Calculated results with some random noise added

3C-SiC, complex of B replacing a Si atom and P replacing a Si atom by approximate HSE06 (remark: at or just beyond a band edge in HSE06) → +1/0 thermodynamic level below the CBM 2.7 eV